Rough figures, taken from calculations and perturbed at random

crystal, space group, case, method, remark, result
wurtzite ZnO, -, one Ga atom in place of a host Zn atom with the F_O substitutional defect as its nearest neighbour, approximate HSE06, -, pair binding energy at total charge +2 -1.14 eV
anatase TiO2, I41/amd, substitutional Mg on the Ti site paired with N occupying one O site at nearest-neighbour distance, approximate HSE06, -, energy of the +2/0 transition above the valence band top 2.72 eV
4H-SiC, P63mc, B at a C site next to a Mg_Si substitution, approximate HSE06, B_C–Mg_Si can rearrange into a lower defect, transition level above valence band (-2/-3) 2.84 eV
InP, F-43m, "Se_P–V_P pair in charge state +2, zinc-blende", approximate r2SCAN, "The guest and the vacancy have formal charges of one sign, so they may repel, and be kept together only by the definition", hopping barrier for long-range diffusion (in all three dimensions) 2.87 eV